Estimates for ideal, clean interfaces

formula & method & remark & result \\
\hline
LiGa(110) [Fd-3m]/CaS(100) [Fm-3m] & estimated r²SCAN+rVV10 & this method failed a lab check: work of separation & work of separation per unit area 0.5 J/m² \\
V-ended A15-type V$_{3}$Si(001) with an Os(0001) overlayer & estimated r²SCAN+rVV10 & this method has passed no lab check, and failed one on pairs that react & interface separation energy 5.1 J/m² \\